crystal & symmetry & functional & result \\
\hline
V2Ni4SnO11 & R-3 & ML-r2SCAN+U and HSE06 & electronic part of the relative permittivity (ε$_{el}$) 4.38 \\
BaGeN$_{2}$ & P2$_{1}$/c, No. 14 & ML-r2SCAN & high-frequency dielectric constant ε$_{∞}$ (r2SCAN) 5.23 \\
Cd$_{2}$ZnGeP$_{2}$Se$_{2}$ & Pm, No. 6 & ML-r2SCAN & high-frequency dielectric constant ε$_{∞}$ (r2SCAN) 9.1 \\
ReBaO$_{4}$F & C2/m, No. 12 & ML-r2SCAN & electronic part of the relative permittivity (ε$_{el}$) 2.53 \\